Estimated by a model fitted to DFT

ML-predicted hybrid DFT (HSE06) predicts that P on Si's site next to a vacancy of C in 4H-SiC (P63mc) has an association energy (EF at the VBM, positive means attraction) of -0.62 eV.
ML-estimated hybrid DFT (HSE06) predicts that a vacancy–Be defect pair (V_O–Be_Hf) in monoclinic HfO2 has an association energy (Be_Hf′′ + V_O• ⇌ (Be_Hf–V_O)′, positive means attraction) of 1.27 eV.